# Output of a DFT surrogate for materials that may not exist

With ML-r2SCAN+rVV10, we obtain for a (110) slab of La₆GeS₄ in #63 a work function of 2.7 eV.
Calculations on 1L BiOCl/graphite with ML-r2SCAN+rVV10 with HSE06 band edges (remark: this method failed a lab check) yield an electron barrier of 0.0 eV.
Calculations on TlCl₃ in #12 with ML-r2SCAN+rVV10 yield a hole mass of 3.2 m_e.
Calculations on PdTeSe in P213 with ML-r2SCAN yield a predicted band gap of 0.0 eV.
With ML-r2SCAN+rVV10, we obtain for amorphous ZnGaSiOx (Zn:Ga:Si = 54:30:16) (remark: a learned potential made the glass) a formation energy of -2.0 eV/atom.
Calculations on CuZn (110)/SiO₂ (101) (α-cristobalite structure) with ML-r2SCAN+rVV10 (remark: this method failed a lab check) yield a work of separation of 0.2 J/m².
With ML-r2SCAN with HSE06's shift, we obtain for amorphous Ge–Te–Se (27 at.% Ge, 52 at.% Te and 21 at.% Se) (remark: a learned potential made the glass; this method failed a lab check) a predicted Tauc gap of 0.8 eV.
With ML-r2SCAN, we obtain for a single selenium impurity atom in Mn in #217 a heat of solution from its element of -0.3 eV.
With ML-r2SCAN+rVV10, we obtain for a (023) slab of Cs₃Mn₂Se₄ in #63 an ionization potential of 3.3 eV.
Calculations on BaAuScTe₃ in #11 with ML-r2SCAN+rVV10 yield a mean electron mass of 0.5 electron masses.
With ML-r2SCAN, we obtain for Cs2LiMnO4 in Cmc21 an electronic permittivity by r2SCAN of 3.2.
Calculations on In0.0625Al0.9375As0.6875Sb0.3125/Hg0.3125Mg0.6875S on GaAs0.5Sb0.5(001) with ML-HSE06+SOC (remark: this method failed a lab check) yield an electron barrier from the first layer into the second of -0.7 eV.
Calculations on Ba₇Sc₃Pd₃Pt₂Se₁₀ in #99 with ML-HSE06 yield a predicted band gap of 0.0 eV.
With ML-DD-RSH-CAM, we obtain for Nb at the W position (Nb_W) in WMoS₄ in #38 (remark: further charges may be stable) a transition level above valence band (0/-1) of 0.1 eV.
With ML-r2SCAN+rVV10, we obtain for Mg (0001)/Ta-terminated Ta₂B (001) (CuAl2 structure) (remark: this method failed a lab check) a work of separation of 2.6 J/m².
With ML-r2SCAN+rVV10, we obtain for amorphous SiAlMgOx (Si:Al:Mg = 56:33:11) (remark: a learned potential made the glass) a Young's modulus of 87 GPa.
Calculations on amorphous Ge–Si (39 at.% Ge and 61 at.% Si) with an ML model of a learned potential yield a density of 4.2 g/cm³.
With ML-r2SCAN+rVV10 with HSE06 band edges, we obtain for cubic BAs (111)B/cubic antiperovskite Na₃OCl (110) a valence offset (film less substrate) of 1.2 eV.
Calculations on Sr₂UTe₃S in #115 with ML-r2SCAN yield an energy of formation of -1.7 eV per atom.
With ML-HSE06+SOC, we obtain for the AlAs₁₋ₓPₓ (x = 0.125)–Si₁₋ₓGeₓ (x = 0.84375) heterointerface grown on GaAs(001) (remark: this method failed a lab check) a hole barrier from the first layer into the second of -1.2 eV.
Calculations on SrSeI in #12 with ML-G0W0 with spin-orbit coupling yield a predicted band gap of 3.7 eV.
With ML-r2SCAN+rVV10, we obtain for C₁₁H₁₇F₂N₃Mg in #2 a mean electron mass of 6 electron masses.
Calculations on F-43m BN(100) on Fddd Ag2SeO4(001) with ML-r2SCAN+rVV10 with HSE06 band edges yield a valence offset (film less substrate) of 0.4 eV.
Calculations on amorphous SiTaOx (Si:Ta = 74:26) with ML-r2SCAN+rVV10 (remark: a learned potential made the glass) yield a Young's modulus of 67 GPa.